Surrogate-model predictions

crystal & theory & remark & work of separation [J/m²] \\
\hline
C2/m BiSe2(10-1) on P4/nmm LaOF(101) & ML-estimated r²SCAN+rVV10 & - & 0.52 \\
SiC(110) (F-43m)/HgCdO$_2$(11-1) (C2/m) interface & ML-estimated r²SCAN+rVV10 & - & 2.64 \\
In(101) (I4/mmm)/InAs(111)A (F-43m) interface & ML-estimated r²SCAN+rVV10 & this method failed a lab check: work of separation & 1.03 \\
ZrTe$_3$(001) (P2$_1$/m)/Ti$_5$Se$_4$(100) (I4/m) interface & ML-estimated r²SCAN+rVV10 & - & 0.4 \\
SrMg$_2$Sb$_2$(10-11) (P-3m1)/AlPO$_4$(0001) (P3$_1$21) interface & ML-estimated r²SCAN+rVV10 & - & 1.38 \\
Pd(001) on YF3(010) (β-YF3 structure) & ML-estimated r²SCAN+rVV10 & this method failed a lab check: a work of adhesion's change between two substrates & 0.51 \\
Na(100) (Im-3m)/Ti$_5$Se$_4$(110) (I4/m) interface & ML-estimated r²SCAN+rVV10 & - & 0.59 \\
Hf(0001) (P6$_3$/mmc)/Cr$_5$B$_3$(001) (I4/mcm) interface & ML-estimated r²SCAN+rVV10 & - & 5.18 \\
VTc(111) (Pm-3m)/KBrO$_3$(11-20) (R3m) interface & ML-estimated r²SCAN+rVV10 & this method failed a lab check: work of separation & 5.33 \\
NiGe(101) (Pnma)/RhTe(10-10) (P6$_3$/mmc) interface & ML-estimated r²SCAN+rVV10 & - & 1.62 \\
IrP$_3$(100) (Im-3)/AlAs(100) (F-43m) interface & ML-estimated r²SCAN+rVV10 & - & 1.79 \\
Co$_2$Al$_9$(001) (P2$_1$/c)/AgLaOS(102) (P4/nmm) interface & ML-estimated r²SCAN+rVV10 & this method failed a lab check: work of separation & 1.57 \\